These calculated values have been blurred a little, so none is exact.

The approximate r²SCAN+rVV10 with HSE06 band edges data give the Schottky barrier to the valence band for the cubic LaBi (100)/hexagonal WS<sub>2</sub> (0001) contact (remark: this method failed a lab check: a barrier's change between two metals on one substrate) as 1.61 eV.
For the site energy w.r.t. the main interface site (substituting for Ga, 4th GaAs atomic layer) for B incorporated on Ga or In sites at the In<sub>0.5</sub>Ga<sub>0.5</sub>P/GaAs(001) heterojunction interface (areal density 1.56 × 10¹⁴ cm⁻²), the approximate r2SCAN value is 0.03 eV.
The approximate HSE06 value of the metastable (0/+) thermodynamic transition level below the conduction band edge for C at the O position next to Sc at the Hf position in HfZrO<sub>4</sub> (hafnium zirconate) (#7, chemically ordered alloy) is 2.23 eV.
Approximate r2SCAN impurity energy in bulk germanium relative to bulk silicon for Mg replacing Ge or Si at the interface between Ge and the Si(110) substrate (areal density 1.59 × 10¹⁴ cm⁻²): about -1.07 eV.
Next is Si at the As position next to an As monovacancy in GaAs (gallium monoarsenide), where approximate HSE06 puts the metastable (0/+) thermodynamic transition level below the conduction band edge at about 1.84 eV.
Applied to Nb (110)/HfC (110), approximate r²SCAN+rVV10 gives the interfacial work of separation as 5.03 J m⁻².
For C at the N position next to a N monovacancy in AlN (aluminium nitride), we find the approximate HSE06 binding energy of the complex for E<sub>F</sub> at the CBM (positive means attraction) to be -0.4 eV.
The value we adopt for the approximate r2SCAN minimum computed energy of the pair at 3.79 Å relative to the pair at its shortest separation (total charge -2) of S at the O position next to a Zn monovacancy in ZnO (zinc monoxide) (remark: S_O–v_Zn can rearrange into a lower defect) is about 0.41 eV.
Our approximate r²SCAN+rVV10 estimate of the interfacial work of separation for C2/m Sb2AsS2(20-1) on Fm-3m GeTe(100) is about 0.46 J m⁻².
Approximate r2SCAN predicts the 3D migration energy E<sub>m</sub> (upper bound) for interstitial H diffusion in hexagonal lanthanum sesquioxide (#164, q=+1) to be 0.53 eV.
The E<sub>v</sub>(La<sub>2</sub>SiO<sub>5</sub>) - E<sub>v</sub>(Li<sub>2</sub>AgSb) for the monoclinic La<sub>2</sub>SiO<sub>5</sub> (010)/cubic Li<sub>2</sub>AgSb (110) heterointerface, according to approximate r²SCAN+rVV10 with HSE06 band edges, is -4.61 eV.
Turning to C at the O position next to C at the O position in alpha-quartz silicon(IV) oxide, the approximate HSE06 binding energy of the complex for neutral pair from neutral constituents (positive means attraction) amounts to about 4.81 eV.
The approximate r2SCAN upper bound on the migration barrier in the (1 0 0) plane for Zr-vacancy-assisted migration of Zr-site Mg in monoclinic zirconium(IV) oxide (#14, q=-6) (remark: The guest and the vacancy have formal charges of one sign, so they may repel, and be kept together only by the definition) is 2.4 eV.
Using approximate r2SCAN, we find that the solute segregation energy ΔE<sub>seg</sub> referenced to a bulk-like site in Ge for Pb replacing Ge or Si at the interface between Ge and the Si(110) substrate (areal density 1.59 × 10¹⁴ cm⁻²) is about 0.02 eV.
